ML-DFT-r2SCAN predicts that the (010) surface plane of niobium vanadium silicide Nb4V2Si5 (Ibam) has an electron work function of 4.45 eV.